Machine-learning estimates (not first-principles results)

Q: What does ML-r²SCAN+rVV10 give for a-Se74Te18As8 (remark: a learned potential made the glass)?
A: The formation energy per atom (E_form) is 0.1 eV per atom.

Q: What does ML-r²SCAN+rVV10 give for a-TiO2–HfO2–Al2O3 (44.8 mol% TiO2, 40.2 mol% HfO2, 14.9 mol% Al2O3) (remark: a learned potential made the glass)?
A: The formation energy per atom (E_form) is -3.4 eV per atom.

Q: What does ML-r²SCAN+rVV10 give for a-La2O3-Ga2O3 (molar ratio 78:22) (remark: a learned potential made the glass)?
A: The formation energy per atom (E_form) is -3.4 eV per atom.

Q: What does ML-r²SCAN+rVV10 give for amorphous Ga54In46 oxide (remark: a learned potential made the glass)?
A: The formation energy per atom (E_form) is -1.9 eV per atom.